Crystal; Symmetry; Case; Theory; Remark; Formation energy at the VBM for charge state +2 [eV]
KSbS2; C2/c, no. 15; Sb on the K site (Sb_K), in the growth limit that most favours this defect; ML-r²SCAN with HSE06 band edges; further charges may be stable; -1.03